Machine-learning estimates for possibly hypothetical materials.

At the ML-r2SCAN+rVV10 level, a (001) slab of monoclinic RbNbTe2 (space group P2_1/m) shows a work function of 1.7 eV.
At the ML-r2SCAN level, a (001) slab of monoclinic Si5MnC6 (space group C2/m) shows a work function of 4.6 eV.
At the ML-r2SCAN level, the (30-31) surface of CaMgAl (space group P-62m) shows a work function of 3.3 eV.
According to ML-r2SCAN, a (0001) slab of trigonal KTi3N4 (space group P3m1) has a work function of 2.6 eV.